A fitted model's guesses (not simulated directly)

Task: estimate the ML-r²SCAN result for rhombohedral lanthanum oxide (R-3m, rhombohedral).
Answer: optical dielectric constant calculated with r2SCAN 4.41

Task: estimate the ML-r²SCAN result for Fr2Te2At2W (Pm-3).
Answer: optical dielectric constant calculated with r2SCAN 4.81

Task: estimate the ML-r²SCAN result for orthorhombic bismuth vanadate (Cmm2, orthorhombic).
Answer: optical dielectric constant calculated with r2SCAN 5.21

Q: What does ML-r2SCANh give for In2BAs3O12 (P63/m)?
A: The ion-clamped dielectric constant is 2.86.

Task: estimate the ML-r²SCAN result for BeZnSi2As4 (I-4).
Answer: optical dielectric constant calculated with r2SCAN 10.3

Task: estimate the ML-r²SCAN result for Sr5Nb2N7 (P-1).
Answer: ion-clamped dielectric constant 5.26

Task: estimate the ML-r²SCAN result for LiTlO2 (R-3m).
Answer: ion-clamped dielectric constant 5.37

Q: What does ML-HSE06 give for ErB3O6 (C2/c, No. 15)?
A: The ion-clamped dielectric constant is 2.99.

Task: estimate the ML-HSE06 result for monoclinic NdAsO<sub>3</sub> (P2<sub>1</sub>/m, monoclinic).
Answer: ion-clamped dielectric constant 4.31

Task: estimate the ML-r²SCAN result for CaZrO3 (Pnma).
Answer: ion-clamped dielectric constant 4.28

Task: estimate the ML-r2SCAN and r2SCAN+rVV10 result for tetragonal ordered Cd<sub>0.2</sub>Zn<sub>0.8</sub>Se (I-4m2, tetragonal).
Answer: ion-clamped dielectric constant 6.45

Q: What does ML-HSE06 give for monoclinic strontium metaniobate?
A: The ion-clamped dielectric constant is 4.42.